{"formula": "NbSi2(10-10) on WO3(001)", "xc": "ML-r2SCAN+rVV10 with HSE06 band edges", "remark": "this method failed a lab check", "ΦBn [eV]": -0.81}
{"formula": "InAl2Sb3", "sg": "Cc", "case": "interstitial Sb, in the growth that favours it most", "xc": "ML-r2SCAN+rVV10 with HSE06 band edges", "remark": "further charges may be stable", "formation energy for EF in the middle of the band gap [eV]": 3.16}